Output of a DFT surrogate for possibly hypothetical materials:

Task: estimate the ML-r2SCAN+U result for Ba₃Ra₂Ca₃Zr₆Si₂O₂₄ in No. 1.
Answer: phonon band centre 332 cm⁻¹

Q: What does ML-r2SCAN give for Ti2Ni2Ga in P42/mnm?
A: The reflectivity for light of wavelength 550 nm is 58.9 %.

Q: What does ML-r2SCAN give for Hf3Al5B2 in P2/c?
A: The mean sound speed is 4.01 km/s.

Task: estimate the ML-r2SCAN+rVV10 result for Cr₂TiTe₆ in No. 12.
Answer: cohesive energy 3.56 eV/atom